# Estimates from a network trained on simulations (not simulated directly)

We ran ML-r²SCAN on monoclinic Mg7InSn16Rh8 [C2/m, No. 12] and found that its shear modulus is 33.2 GPa.
When triclinic K4Pt3O9 [P1, No. 1] is calculated with ML-r²SCAN, the shear modulus is 22.9 GPa.
When hexagonal LaAl3 (lanthanum trialuminide) [P6_3/mmc, No. 194] is calculated with ML-r²SCAN, the shear modulus is 44.2 GPa.
When trigonal ordered Ba0.5Sr2.5FeAlO6 [P-3, No. 147] is calculated with ML-r2SCAN+U, the shear modulus is 60 GPa.
We ran ML-r²SCAN on orthorhombic NiPt5Cu6 [Immm, No. 71] and found that its shear modulus is 65 GPa.
We ran ML-r²SCAN on NaPb2BiO6 [R3] and found that its shear modulus is 38.6 GPa.
When LiTi6Mo3N12 [P4mm] is calculated with ML-r²SCAN, the shear modulus is 168 GPa.
When tetragonal Ag2HgSnS4 [I-4, No. 82] is calculated with ML-r2SCAN+rVV10, the shear modulus is 12.0 GPa.
When monoclinic Y3Zr9Sc2N2 [C2/c, No. 15] is calculated with ML-r2SCAN+rVV10, the shear modulus is 46.8 GPa.
When hexagonal KMg4In2GaPd3 [P-62m, No. 189] is calculated with ML-r²SCAN, the shear modulus is 16.6 GPa.
When orthorhombic TlCa3Fe2O8 [Pmm2, No. 25] is calculated with ML-r2SCAN+U+rVV10, the shear modulus is 64 GPa.
When orthorhombic ZnTiMoO6 [Pbcn, No. 60] is calculated with ML-r²SCAN, the shear modulus is 62 GPa.
When orthorhombic BaCo3Ga2 [Cmmm, No. 65] is calculated with ML-r²SCAN, the shear modulus is 37.3 GPa.
We ran ML-r2SCAN+rVV10 on orthorhombic KP4Se4I [Cmce, No. 64] and found that its shear modulus is 6.9 GPa.
We ran ML-r²SCAN on hexagonal Ti4C2AsS [P-6m2, No. 187] and found that its shear modulus is 124 GPa.
We ran ML-r²SCAN on tetragonal Ir4CrRu3 [P4/mmm, No. 123] and found that its shear modulus is 214 GPa.